A fitted model's guesses for real and hypothetical materials (not calculations):

ML-r²SCAN+rVV10 run on C₁₈H₂₄I₂ (space group P1̄, no. 2), at T = 300 K finished: phonon thermal conductivity of the isotopically pure crystal = 1.4 W/(m K)
ML-HSEsol run on Ag₃₂Ce₈TeSe₃₁ (space group Cm, no. 8) finished: estimated band gap E_g = 1.1 eV
ML-r²SCAN run on a-Si–Ti–Ge–O–N (19 at.% Si, 11.6 at.% Ti, 4.6 at.% Ge, 53.1 at.% O and 11.7 at.% N) (remark: a learned potential made the glass) finished: formation energy per atom (ΔE_f) = -2.5 eV/atom
ML-r²SCAN+U run on h-MnLuO₃ (space group P6₃cm, no. 185) (remark: without LO-TO splitting) finished: maximum zone-center phonon frequency (no LO-TO splitting) = 722 cm-1